Machine-learning estimates, not calculations

At the ML-estimated HSE06 level, a single W atom replacing Ga directly beside one Cr atom in an interstitial position in beta-Ga2O3 (C2/m) shows a defect-pair binding energy for W_Ga(0) + Cr_i(0) → W_Ga–Cr_i(0) of 0.65 eV.
According to estimated HSE06, the 1NN complex of Zn substituting for Ga with an interstitial As atom in zinc-blende GaAs (F-43m) has a fixed-charge binding energy (q = +2) of 0.99 eV.
According to ML-HSE06, the Sb_Ge-Ni_i pair in rutile GeO2 has a fixed-charge binding energy for Sb_Ge(+1) + Ni_i(+2) → Sb_Ge–Ni_i(+3) of -0.93 eV.
At the ML-estimated HSE06 level, a complex of substitutional indium on the hafnium sublattice and a missing hafnium atom in monoclinic HfO2 shows an equilibrium binding energy at the conduction band's bottom of -0.66 eV.